InTa3(PO4)6 (space group Pc) / ML-HSE06 hybrid DFT / predicted band gap: 5.36 eV
amorphous germanium-tellurium-selenium (32 at.% Ge, 44 at.% Te and 24 at.% Se) / ML-r2SCAN+rVV10 (remark: a learned potential made the glass) / Young's modulus: 19.8 GPa
YIn0.75Al0.25O3/PbSnO3 heterostructure, coherently strained to (001)-oriented La0.5Bi0.5ScO3 / an ML model of a dielectric-dependent hybrid + spin-orbit coupling (remark: this method failed a lab check) / electron barrier from the first layer into the second: -1.57 eV
P4/mmm TiAl(110) on an I4/m Hf5Te4(110) substrate / ML-r2SCAN+rVV10 (remark: this method failed a lab check) / work of separation: 1.65 J/m²
Ti5Al3C(10-12) (space group P63/mcm) / ML-GGA-PBEsol / work function: 4.01 eV
P6/mmm VB2(10-11) on a Fm-3m Al(111) substrate / ML-r2SCAN+rVV10 (remark: this method failed a lab check) / work of separation: 2.58 J/m²
Cu(111) deposited on ReB2(11−20) / ML-r2SCAN+rVV10 (remark: this method failed a lab check) / work of separation: 4.01 J/m²
NaHoF4 (space group P2/c) / ML-r2SCAN+rVV10 / shear modulus: 33.7 GPa
SrY2Se4(20-1) (space group C2/m) / ML-r2SCAN meta-GGA / surface energy: 0.40 J/m²
Y4ThN5 (space group C2/m), pair of Y_Th and Th_Y antisite defects, charge: 0 / ML-r2SCAN meta-GGA / energy to exchange two nearby atoms: -0.30 eV
Sc2PdSi3(010) (space group Pmmn) / ML-RPBE / adsorption energy of H by RPBE: -0.15 eV
Se2Mn3Si(10-10) (space group P63/mmc) / ML-r2SCAN meta-GGA / adsorption energy of CH3 by r2SCAN: 0.60 eV
VNi2Ga contact on AlN(0001) / ML-r2SCAN with HSE06 band edges (remark: this method failed a lab check) / electron barrier: 2.40 eV
TlAlO2 (space group R32) / ML-r2SCAN meta-GGA / predicted band gap: 2.91 eV
La2Rh2Au(211) (space group P4/mbm) / ML-r2SCAN meta-GGA / work function: 3.02 eV
InGaP2 (space group P-4m2), Sn on In's site / ML-HSE06 hybrid DFT (remark: further charges may be stable) / transition level above valence band (+1/0): 1.76 eV
I4/m Nb5Se4(100) contact on R-3m CdCl2(0001), coincidence cell 2 / ML-r2SCAN+rVV10 with HSE06 band edges (remark: this method failed a lab check) / electron barrier: 0.27 eV
Al0.8125In0.1875As/ZnSe0.3125S0.6875 heterostructure, coherently strained to (110)-oriented GaAs0.875P0.125 / ML-HSE06 + spin-orbit coupling (remark: this method failed a lab check) / hole barrier from the first layer into the second: 1.03 eV
LaSm3Sc2O9 (space group P41212) / ML-r2SCAN meta-GGA / mean lattice thermal conductivity with one isotope of each element at 300 K by the Boltzmann equation in r2SCAN: 2.60 W/(m K)
Ti3Mn2Pt(101) (space group P4/mmm) / ML-r2SCAN meta-GGA / surface energy: 2.40 J/m²
CaMgBe4P4(110) (space group P2/m) / an ML model of the study of adsorption in HSE06 (starting from r2SCAN's structures) / adsorption energy of S by HSE06: -0.53 eV
Ca2CSiN4 (space group I-4), Al_C / ML-HSE06 hybrid DFT (remark: further charges may be stable) / transition level above valence band (0/-1): 1.08 eV
BaYAlO4(011) (space group P212121) / ML-r2SCAN meta-GGA / ionization energy: 4.67 eV
Ta7Re4B4 (space group Immm), (011) surface / ML-RPBE / adsorption energy of H by RPBE: -0.96 eV